These calculated values have been blurred a little, so none is exact

With approximate HSE06, we obtain for a single F atom replacing O adjacent to an extra O atom between lattice sites in ferroelectric orthorhombic HfO2 (remark: the host may rearrange around F_O–O_i(+2); the host may rearrange around F_O–O_i(+1)) a +2/+1 thermodynamic level (from VBM) of 0.22 eV.